# Machine-learning estimates for possibly hypothetical materials

ML-r²SCANh run on W2ZrSr2Cl2O9 (#2) finished: εs = 11.2
ML-PBE0 run on Ca2GeO4 (#62) finished: εs = 7.7
ML-r2SCAN run on W2AgLaO8 (#82) finished: εs = 13.2
ML-r²SCAN+U and HSE06 run on TmSbO4 (#65) finished: εs = 12.7
ML-r²SCAN+U and HSE06 run on CdF2 (#136) finished: εs = 6.7
ML-r²SCAN and r²SCAN+rVV10 run on C8H7EuO9S (#2) finished: εs = 6.23
ML-r²SCAN and r²SCAN+rVV10 run on Ba5SiSb2 (Pnma) finished: εs = 22.7
ML-r2SCAN run on RbPO2F2 (#62) finished: εs = 4.38
ML-r²SCANh run on PdTb2BaO5 (#127) finished: εs = 21.9
ML-r²SCAN+U and HSE06 run on ordered Zn0.5Cd0.5F2 (#14) finished: εs = 7.6
ML-r²SCAN and r²SCAN+rVV10 run on Sc2Na2TeS6 (#12) finished: εs = 20.0
ML-r²SCAN+U and HSE06 run on CrSrF6 (#225) finished: εs = 5.23
ML-r²SCAN+U and HSE06 run on CrMgSF5 (#1) finished: εs = 4.99
ML-r²SCAN and r²SCAN+rVV10 run on Ba6Te3Se2S (#12) finished: εs = 12.2
ML-r2SCAN run on BiBaO3 (#146) finished: εs = 24.4
ML-r2SCAN run on CdSiAsP (#2) finished: εs = 12.8
ML-r²SCAN0 run on Rb4Yb3Y9F40 (Fm-3m) finished: εs = 8.5
ML-r²SCAN+U and HSE06 run on AlPAsO6 (P-1) finished: εs = 6.01
ML-r2SCAN run on BaS2O7 (P-1) finished: εs = 5.86
ML-r²SCAN+U and HSE06 run on Mg2ZnF6 (#136) finished: εs = 5.66
ML-r²SCANh run on La4P2O9 (P1) finished: εs = 13.6
ML-r²SCAN+rVV10 and PBEsol+U run on Mn3Bi4N4H10O2S8 (#2) finished: εs = 20.0
ML-r²SCANh run on Cu2SnGeSe4 (P3121) finished: εs = 26.9
ML-r²SCANh run on Zn2GeO4 (I-42d) finished: εs = 8.1